Predictions of a model fitted to DFT for possibly hypothetical materials:

We ran ML-r2SCAN shifted to the HSE06 gap on Eu2B5Se9Cl in Pnn2 and found that its η_max of an ideal 0.5 μm thick solar cell (direct transitions only) is 9.5 %.
When Rb6Li3Ge3As7 in P2 is calculated with ML-r2SCAN shifted to the HSE06 gap, the η_max of an ideal 0.5 μm thick solar cell (direct transitions only) is 25.2 %.
When TaF5 in C2/m is calculated with ML-r2SCAN+rVV10 shifted to the HSE06 gap, the η_max of an ideal 0.5 μm thick solar cell (direct transitions only) is 0.0 %.
We ran ML-r2SCAN shifted to the HSE06 gap on Cs(BH4)2 in C2/m and found that its η_max of an ideal 0.5 μm thick solar cell (direct transitions only) is 0.0 %.
When CaTi2F10 in C2/c is calculated with ML-r2SCAN shifted to the HSE06 gap, the η_max of an ideal 0.5 μm thick solar cell (direct transitions only) is 0.0 %.
We ran ML-r2SCAN+rVV10 shifted to the HSE06 gap on C21H30CuF6Ta in R3 and found that its η_max of an ideal 0.5 μm thick solar cell (direct transitions only) is 0.0 %.
We ran ML-r2SCAN+rVV10 shifted to the HSE06 gap on O2H7NS in Cc and found that its η_max of an ideal 0.5 μm thick solar cell (direct transitions only) is 0.0 %.
When Na4WMoO8 in Cm is calculated with ML-r2SCAN shifted to the HSE06 gap, the η_max of an ideal 0.5 μm thick solar cell (direct transitions only) is 0.0 %.
When ordered Rb0.75Na0.25Br in I4/mmm is calculated with ML-r2SCAN+rVV10 shifted to the HSE06 gap, the η_max of an ideal 0.5 μm thick solar cell (direct transitions only) is 0.0 %.
We ran ML-r2SCAN shifted to the HSE06 gap on NaCuHfO3 in P21/c and found that its η_max of an ideal 0.5 μm thick solar cell (direct transitions only) is 0.4 %.
We ran ML-r2SCAN shifted to the HSE06 gap on Tl5PuS6 in C2/m and found that its η_max of an ideal 0.5 μm thick solar cell (direct transitions only) is 26.3 %.
We ran ML-r2SCAN+U shifted to the HSE06 gap on Fe2Ti8O19 in Amm2 and found that its η_max of an ideal 0.5 μm thick solar cell (direct transitions only) is 1.3 %.
We ran ML-r2SCAN+U shifted to the HSE06 gap on ZnCeF6 in R-3 and found that its η_max of an ideal 0.5 μm thick solar cell (direct transitions only) is 0.0 %.
We ran ML-r2SCAN+rVV10 shifted to the HSE06 gap on CeBr3F in C2/m and found that its η_max of an ideal 0.5 μm thick solar cell (direct transitions only) is 27.5 %.
We ran ML-r2SCAN+rVV10 shifted to the HSE06 gap on C8H11Cl2NPtSe in P-1 and found that its η_max of an ideal 0.5 μm thick solar cell (direct transitions only) is 0.3 %.
When Rb2AuH3 in P63/mmc is calculated with ML-r2SCAN+rVV10 shifted to the HSE06 gap, the η_max of an ideal 0.5 μm thick solar cell (direct transitions only) is 3.3 %.
When Ba3Fe2CrO9 in P63mc is calculated with ML-r2SCAN+U shifted to the HSE06 gap, the η_max of an ideal 0.5 μm thick solar cell (direct transitions only) is 16.3 %.
When C18Cl14N2 in R3m is calculated with ML-r2SCAN+rVV10 shifted to the HSE06 gap, the η_max of an ideal 0.5 μm thick solar cell (direct transitions only) is 0.0 %.
We ran ML-r2SCAN shifted to the HSE06 gap on RaCdNi2Sb2S9 in I-4m2 and found that its η_max of an ideal 0.5 μm thick solar cell (direct transitions only) is 14.3 %.
When TlSbS in Pm is calculated with ML-r2SCAN shifted to the HSE06 gap, the η_max of an ideal 0.5 μm thick solar cell (direct transitions only) is 18.0 %.
When Ga2Si2O7 in P21/c is calculated with ML-r2SCAN shifted to the HSE06 gap, the η_max of an ideal 0.5 μm thick solar cell (direct transitions only) is 0.0 %.
We ran ML-r2SCAN shifted to the HSE06 gap on ScTa3O9 in P21/m and found that its η_max of an ideal 0.5 μm thick solar cell (direct transitions only) is 0.0 %.
When ZnInAlSe4 in I-4 is calculated with ML-r2SCAN shifted to the HSE06 gap + SOC, the η_max of an ideal 0.5 μm thick solar cell (direct transitions only) is 15.7 %.
When Rb2InHfV3O12 in P213 is calculated with ML-r2SCAN+U shifted to the HSE06 gap, the η_max of an ideal 0.5 μm thick solar cell (direct transitions only) is 0.0 %.
When MgHAt in P4/nmm is calculated with ML-r2SCAN+rVV10 shifted to the HSE06 gap, the η_max of an ideal 0.5 μm thick solar cell (direct transitions only) is 0.3 %.
When BaBe2Ti2O7 in Pmn21 is calculated with ML-r2SCAN shifted to the HSE06 gap, the η_max of an ideal 0.5 μm thick solar cell (direct transitions only) is 0.0 %.
We ran ML-r2SCAN+U shifted to the HSE06 gap on MgW2Te2O12 in Pmn21 and found that its η_max of an ideal 0.5 μm thick solar cell (direct transitions only) is 2.0 %.
When Y2SF4 in R-3m is calculated with ML-r2SCAN shifted to the HSE06 gap, the η_max of an ideal 0.5 μm thick solar cell (direct transitions only) is 0.0 %.
When SrBi2O4 in Imm2 is calculated with ML-r2SCAN shifted to the HSE06 gap, the η_max of an ideal 0.5 μm thick solar cell (direct transitions only) is 2.2 %.
We ran ML-r2SCAN shifted to the HSE06 gap on ZnY2F8 in C2/m and found that its η_max of an ideal 0.5 μm thick solar cell (direct transitions only) is 0.0 %.
We ran ML-r2SCAN+U shifted to the HSE06 gap on Fe3BiPS2O14 in C2 and found that its η_max of an ideal 0.5 μm thick solar cell (direct transitions only) is 1.8 %.
We ran ML-r2SCAN+rVV10 shifted to the HSE06 gap on TiAgBr6 in P-1 and found that its η_max of an ideal 0.5 μm thick solar cell (direct transitions only) is 28.7 %.